These notes report only estimates from a machine-learned model of what the named methods would give, not calculations or measurements. Some random noise has been added.

With exchange and correlation described by ML-estimated HSE06, the binding energy (drop in energy from two distant neutral defects to one neutral pair) for Ga2O3 (C2/m) with Sb at a site normally held by O sitting right next to one Mn atom in an interstitial position is about 2.3 eV.
The ML-estimated HSE06 neutral binding energy (referenced to the two isolated neutral defects, positive if pairing is favoured) for a single Cr interstitial directly beside one Te atom in place of a host Se atom in WSe2 (P63/mmc) is -0.48 eV.
The ML-estimated HSE06 value of the neutral binding energy (referenced to the two isolated neutral defects, positive if pairing is favoured) for the nearest-neighbour pair of an extra Zn atom between lattice sites and Mn at a site normally held by Ti in TiO2 (P42/mnm) is 2.61 eV.
Based on ML-estimated HSE06, the defect binding energy (pair and separate parts all uncharged, positive means bound) for an interstitial Co atom in the first coordination shell of one N atom in an interstitial position in GaAs (F-43m) is estimated at 2.0 eV.
For a pair of adjacent defects in In0.5Ga0.5As, with In and Ga in alternate (001) planes (the real alloy is mostly random) comprising Ta at a site normally held by In and the Fe-on-In substitution, the neutral binding energy (referenced to the two isolated neutral defects, positive if pairing is favoured) expected from ML-estimated HSE06 is 0.5 eV.
[ML-estimated HSE06] The neutral-pair binding energy (positive when the pair is more stable than its separate neutral parts) for HfSiO4 containing the La-on-Hf substitution and one W atom in an interstitial position as nearest neighbours is 6.11 eV.
If ML-estimated HSE06 is used for the 1NN complex of the Cu_W substitutional defect with Se occupying one S site in WS2 (P63/mmc) (remark: all defects neutral), the resulting binding energy is 0.2 eV.
With ML-estimated HSE06, the binding energy (energy released when two neutral defects form a neutral pair) for a defect pair in monolayer MoSe2 with an adsorbed Nb atom next to an adsorbed S atom is 2.9 eV.
According to ML-estimated HSE06, the binding energy (cost of moving the two defects far apart, all species neutral) for a defect pair in anatase TiO2 with Ta occupying one Ti site next to a vacancy on the Ti sublattice equals 3.3 eV.
For a system consisting of interstitial N with the B-on-Ti substitution as its nearest neighbour in anatase TiO2, the ML-estimated HSE06 binding energy (separated minus paired, all defects neutral) is 1.3 eV.
